Estimated by a model fitted to DFT

ML-predicted r2SCAN+rVV10 run on film of cubic MgAu(110) on rutile RuO2(100) finished: work of separation (WoS) = 2.5 J/m^2
ML-predicted r2SCAN+rVV10 run on film of hexagonal Mg(10-11) on oP10-CrB4(001) finished: work of separation (WoS) = 2.4 J/m^2
ML-predicted r2SCAN+rVV10 run on film of cubic V3Sb(110) on hexagonal BaAgSb(10-10) (remark: this method failed a lab check: work of separation) finished: work of separation (WoS) = 1.7 J/m^2
ML-predicted r2SCAN+rVV10 run on TiAl(101) on a MgF2(101) substrate (remark: this method failed a lab check: a work of adhesion's change between two substrates) finished: interfacial cleavage energy = 0.6 J/m^2
ML-predicted r2SCAN+rVV10 run on film of cubic ZnGa2O4(100) on hexagonal YCuO2(11-22) finished: work of separation (WoS) = 2.2 J/m^2
ML-predicted r2SCAN+rVV10 run on film of monoclinic ScTaO4(110) on fluorite CaF2(111) finished: work of separation (WoS) = 0.9 J/m^2
ML-predicted r2SCAN+rVV10 run on film of TaN(11-20) (P-6m2) on bcc W(110) finished: work of separation (WoS) = 4.5 J/m^2
ML-predicted r2SCAN+rVV10 run on film of orthorhombic SrNbO3(100) on orthorhombic BaCl2(100) (remark: this method failed a lab check: work of separation) finished: work of separation (WoS) = 0.5 J/m^2
ML-predicted r2SCAN+rVV10 run on film of rhombohedral PdCoO2(01-12) on TiSi2(001) (Cmcm) finished: work of separation (WoS) = 2.6 J/m^2
ML-predicted r2SCAN+rVV10 run on film of 1T-PtTe2(0001) on tetragonal Sn(110) finished: work of separation (WoS) = 0.6 J/m^2
ML-predicted r2SCAN+rVV10 run on film of hexagonal Dy(10-10) on bcc Li(110) finished: work of separation (WoS) = 1.3 J/m^2
ML-predicted r2SCAN+rVV10 run on film of orthorhombic Sc2Se3(001) on rock-salt NaI(110) finished: work of separation (WoS) = 0.4 J/m^2
ML-predicted r2SCAN+rVV10 run on film of orthorhombic Si2CN4(100) on tetragonal Li2CN2(101) finished: work of separation (WoS) = 1.4 J/m^2
ML-predicted r2SCAN+rVV10 run on film of hexagonal Re(10-10) on oP10-CrB4(100) finished: work of separation (WoS) = 5.6 J/m^2
ML-predicted r2SCAN+rVV10 run on Al3Sc(111) on a Nb2O5(110) substrate (remark: this method failed a lab check: a work of adhesion's change between two substrates) finished: interfacial cleavage energy = 1.6 J/m^2
ML-predicted r2SCAN+rVV10 run on Pm-3m Cu3Au(111) on P-3m1 ZrTe2(0001) finished: work of separation (WoS) = 1 J/m^2